Values estimated by a neural network for possibly hypothetical materials (not first-principles results):

Compound; Symmetry; Case; Functional; Result
ZrNb3N4; I4/mmm; (100) surface; ML-DFT-r2SCAN; adsorption energy E_ads of Cl at the r2SCAN level -2.22 eV
FeAg5; Cmmm, No. 65; (010) surface plane; an ML model of the study of adsorption in HSE06+D4 (starting from r2SCAN's structures); energy of adsorption of CO from the D4-corrected HSE06 hybrid functional -0.61 eV
Ag4RuO4; I4/m; (001) surface; ML-DFT-r2SCAN; OH adsorption energy (r2SCAN) 0.78 eV
ScFe2Ir; Fm-3m; (110) surface; ML-RPBE; ΔE_OH* (RPBE) -1.39 eV
Zn2MoAl3; R-3m, No. 166; (10-11) surface plane; an ML model of the study of adsorption in HSE06+D4 (starting from r2SCAN's structures); energy of adsorption of OH from the D4-corrected HSE06 hybrid functional -1.28 eV
Co2Lu2VSi6; Cmm2, No. 35; (100) surface plane; ML-DFT-r2SCAN; adsorption energy E_ads of H at the r2SCAN level -0.71 eV
MnSn3S6; P21/m, No. 11; (110) surface plane; an ML model of the study of adsorption in HSE06+D4 (starting from r2SCAN's structures); ΔE_ads of Cl (HSE06-D4) -0.15 eV
CaNb4S8; P63/mmc, No. 194; (0001) surface plane; ML-DFT-r2SCAN; adsorption energy E_ads of H at the r2SCAN level -0.02 eV
Ni3Rh4Al; I4/mmm, No. 139; (114) surface plane; ML-RPBE; RPBE adsorption energy of N -0.20 eV
Ti3Ni3PtAlSi4; Pm, No. 6; (011) surface plane; an ML model of the study of adsorption in HSE06+D4 (starting from r2SCAN's structures); energy of adsorption of CO from the D4-corrected HSE06 hybrid functional -2.06 eV
ZrTaPd6; P4/nmm, No. 129; (102) surface plane; ML-BEEF-vdW, on RPBE's structures; ΔE_ads of O* (DFT, BEEF-vdW) -1.53 eV
Ag3Sn; Fm-3m, No. 225; (110) surface plane; ML-DFT-r2SCAN; adsorption energy E_ads of H at the r2SCAN level 0.17 eV
Mo4C3; Imm2; (011) surface; ML-RPBE; RPBE adsorption energy of O -1.13 eV
CsK3Ba8O10; P-3m1; (10-11) surface; an ML model of the study of adsorption in HSE06+D4 (starting from r2SCAN's structures); energy of adsorption of NH3 from the D4-corrected HSE06 hybrid functional -0.88 eV
MnB; Pnma, No. 62; (001) surface plane; ML-DFT-r2SCAN; OH adsorption energy (r2SCAN) -0.96 eV
Y7Zn3; Amm2, No. 38; (053) surface plane; ML-RPBE; RPBE adsorption energy of H -1.02 eV